Estimates for ideal, clean interfaces

[estimated r2SCAN+rVV10] PbFCl-type BaHCl(101)/tetragonal BaTiO3(210) interface: work of separation per unit area = 1.03 J/m2
[estimated r2SCAN+rVV10] hexagonal Hf3Al3C5(0001)/orthorhombic Ta3N5(110) interface (remark: this method failed a lab check: work of separation): work of separation per unit area = 2.45 J/m2
[estimated r2SCAN+rVV10] hexagonal Pm(0001)/C15 PrMg2(111) interface: work of separation per unit area = 2.05 J/m2
[estimated r2SCAN+rVV10] rhombohedral Ni3C(01-12)/hexagonal Be(0001) interface: work of separation per unit area = 4.07 J/m2